Machine-learning estimates, not calculations

HgIn(101̄4)/hexagonal Si₃N₄(101̄0) stack by ML-predicted r²SCAN+rVV10 (remark: this method failed a lab check: work of separation) => separation work 1.7 J/m²
InTe(111)/ZrN(100) stack by ML-predicted r²SCAN+rVV10 => separation work 1.25 J/m²
W₂C(010)/RhTe(101̄1) stack by ML-predicted r²SCAN+rVV10 => separation work 3.78 J/m²
R-3c Zr3O(11-23) on Fm-3m AgCl(110) by ML-predicted r²SCAN+rVV10 (remark: this method failed a lab check: work of separation) => separation work 2.3 J/m²
HoTl(110)/RuAl(111) stack by ML-predicted r²SCAN+rVV10 => separation work 3.77 J/m²
TaMoN(001)/FeAl₃Si₂(001) stack by ML-predicted r²SCAN+rVV10 => separation work 2.24 J/m²
Pm-3m TbZn(111) on P63/mmc WSe2(0001) by ML-predicted r²SCAN+rVV10 (remark: this method failed a lab check: work of separation) => separation work 1.4 J/m²
CrSb(0001)/LaCu₂(0001) stack by ML-predicted r²SCAN+rVV10 => separation work 3 J/m²
I4mm BaSrTi2O6(110) [perovskite (100)] on I-42m Cu2CdSnS4(001) by ML-predicted r²SCAN+rVV10 => separation work 0.88 J/m²
HoTl(100)/LaBi(100) stack by ML-predicted r²SCAN+rVV10 => separation work 1.54 J/m²
DyCl₃(010)/PbF₂(110) stack by ML-predicted r²SCAN+rVV10 => separation work 0.21 J/m²
PtP₂(110)/LaRhO₃(100) stack by ML-predicted r²SCAN+rVV10 => separation work 2.5 J/m²
Pbcn W2C(101) on P42/mbc PdSe(100) by ML-predicted r²SCAN+rVV10 (remark: this method failed a lab check: work of separation) => separation work 3.48 J/m²
Tl(101̄0)/Ta(110) stack by ML-predicted r²SCAN+rVV10 => separation work 2.23 J/m²
MgAl₂O₄(110)/RbO(001) stack by ML-predicted r²SCAN+rVV10 => separation work 0.34 J/m²
R-3m Ba3As2O8(01-12) on P63/m Si3N4(10-10) by ML-predicted r²SCAN+rVV10 => separation work 1.98 J/m²
Ce(001) in contact with scheelite-type SrMoO₄(112) by ML-predicted r²SCAN+rVV10 (remark: this method failed a lab check: a work of adhesion's change between two substrates) => ideal work of separation (W_sep) 2.07 J/m²
Sc(0001) in contact with V-terminated A15-type V₃Si(111) by ML-predicted r²SCAN+rVV10 (remark: this method has passed no lab check, and failed one on pairs that react) => ideal work of separation (W_sep) 3.63 J/m²
Pbcn MgTe2O5(001) on F-43m BeSe(110) by ML-predicted r²SCAN+rVV10 => separation work 0.49 J/m²
Zr₂Si(101)/MoC(101̄0) stack by ML-predicted r²SCAN+rVV10 => separation work 3.91 J/m²
Pnma Sb2Se3(100) on P4/nmm ThOS(001) by ML-predicted r²SCAN+rVV10 => separation work 0.39 J/m²
YIr₂(111)/Pb(100) stack by ML-predicted r²SCAN+rVV10 => separation work 2.46 J/m²
BiO₂(100)/CaTiO₃(100) stack by ML-predicted r²SCAN+rVV10 => separation work 0.56 J/m²
Pm-3m PdCu3(100) on F-43m AlSb(110) by ML-predicted r²SCAN+rVV10 (remark: this method failed a lab check: work of separation) => separation work 2.11 J/m²
NbPd₃(112)/CuInSe₂(101) stack by ML-predicted r²SCAN+rVV10 (remark: this method failed a lab check: work of separation) => separation work 1.87 J/m²
Ti₂GaC(0001)/VRh₃(100) stack by ML-predicted r²SCAN+rVV10 => separation work 5.52 J/m²
TaSb₂(201̄)/CuAl₂(101) stack by ML-predicted r²SCAN+rVV10 => separation work 1.63 J/m²
YZn(100)/NiTiO₃(101̄1) stack by ML-predicted r²SCAN+rVV10 (remark: this method failed a lab check: work of separation) => separation work 2.36 J/m²
I4/mcm Zr2Si(211) on P6/mmm YSi2(10-11) by ML-predicted r²SCAN+rVV10 => separation work 2.58 J/m²
Cu₃Al(100)/fcc Co(100) stack by ML-predicted r²SCAN+rVV10 => separation work 3.66 J/m²
P-3m1 Ge2As2Te5(0001) on I-42d AgInSe2(101) by ML-predicted r²SCAN+rVV10 => separation work 0.28 J/m²
Pm-3m RuAl(100) on Fm-3m HoS(100) by ML-predicted r²SCAN+rVV10 => separation work 2.97 J/m²